Estimated by a model fitted to DFT

SrPd$_2$ (111) on top of Pt (111)
functional: ML-predicted r2SCAN+rVV10
work of separation: 2.96 J/m²

TiC (100) on top of ErAs (100)
functional: ML-predicted r2SCAN+rVV10
work of separation: 1.17 J/m²

Al3Sc(111) on ZrO2-ended BaZrO3(001) (cubic perovskite structure)
functional: ML-predicted r2SCAN+rVV10
remark: this method failed a lab check: a work of adhesion's change between two substrates
work of separation: 1.13 J/m²

CaS (100) on top of Ba$_2$MgWO$_6$ (100)
functional: ML-predicted r2SCAN+rVV10
work of separation: 1.55 J/m²